## Ni₄AuAl₅ in #123
ML-r²SCAN results
cohesive energy: 4.59 eV per atom